Read every value below as a machine-learned estimate of what the stated method would give, not as a calculation or measurement. Some random noise has been added.

For reference, the ML-HSE06 pair binding energy (energy of the isolated neutral defects minus that of the neutral pair) for monolayer MoSe2 containing one Pt atom adsorbed on the sheet and B occupying one Mo site as nearest neighbours is about 4.07 eV.
Method: ML-HSE06; property: neutral complex binding energy; structure: a defect pair in zinc-blende GaSb with the Al_i defect next to an extra N atom between lattice sites; value: about 2.87 eV.
Applied to zinc-blende ZnS with the B_Zn substitutional defect sitting right next to Sb on the S sublattice, ML-HSE06 gives the neutral complex binding energy as 3.16 eV.
Question: For the first-neighbour pair formed by a single Ag interstitial and a single Ru interstitial in GeO2 (P3121), what is the binding energy (drop in energy from two distant neutral defects to one neutral pair) in ML-HSE06? Answer: 0.8 eV.
The ML-HSE06 value of the binding energy (energy released when two neutral defects form a neutral pair) for the 1NN complex of a vacancy on the N sublattice with a single Bi atom replacing Al in AlN (P63mc) is about 3.1 eV.
The predicted pair binding energy (energy of the isolated neutral defects minus that of the neutral pair) for Fe occupying one Ga site next to one Ge atom in place of a host Ga atom in GaN (P63mc), using ML-HSE06, is 0.58 eV.
For F on the Sb sublattice directly beside Na substituting for Ga in GaSb, the ML-HSE06 binding energy (energy released when two neutral defects form a neutral pair) is about 2.8 eV.
Within the ML-HSE06 approximation, the neutral-pair binding energy for a defect pair in Ga2O3 with interstitial Sc next to Be at a site normally held by Ga takes the value 4.9 eV.
Note on Nb at a site normally held by Hf with Sn occupying one Hf site as its nearest neighbour in HfO2 (Pca21): neutral binding energy (referenced to the two isolated neutral defects, positive if pairing is favoured) with ML-HSE06 is 0.6 eV.
For the nearest-neighbour pair of the Br_O substitutional defect and Fe on the Zn sublattice in crystalline InGaZnO4, with Ga and Zn ordered in rows, ML-HSE06 gives the pair binding strength (energy by which the neutral pair lies below its separate neutral constituents) as 0.89 eV.
For reference, the ML-HSE06 binding energy for the Pt-on-Hf substitution and one Co atom in an interstitial position side by side in Hf0.5Zr0.5O2 in hafnia's polar orthorhombic form, with Hf and Zr in alternate (001) planes (remark: all defects neutral) is 5.14 eV.
Our ML-HSE06 estimate of the neutral-pair binding energy (positive when the pair is more stable than its separate neutral parts) for substitutional Re on the Ga site and an interstitial Ti atom in adjacent positions in the GaN lattice is 1.0 eV.
For the Fe_In substitutional defect directly beside the Mn-on-Ga substitution in InGaAs2 (P-4m2) (remark: all defects neutral), the ML-HSE06 pairwise binding energy is 0.2 eV.
Checked the ML-HSE06 neutral-state binding energy for a complex of one N atom in an interstitial position and one S atom in an interstitial position at nearest-neighbour separation in ZnO and got 2.3 eV.
We report the ML-HSE06 association energy (energy released on pairing, with all species neutral) for hafnon, HfSiO4 containing substitutional Sb on the O site and substitutional Ga on the Si site as nearest neighbours as 2.4 eV.
Going by ML-HSE06, the pair binding energy (energy of the isolated neutral defects minus that of the neutral pair) for the Au_i defect adjacent to interstitial Pd in wurtzite ZnO should be 2.0 eV.
The value we adopt for the ML-HSE06 neutral-pair binding energy of an extra Pt atom between lattice sites directly beside Sb occupying one Ce site in fluorite CeO2 is 2.7 eV.
Based on ML-HSE06, the defect binding energy (pair and separate parts all uncharged, positive means bound) for the first-neighbour pair formed by the P-on-B substitution and substitutional Na on the B site in BN (P63/mmc) is estimated at about 5.1 eV.
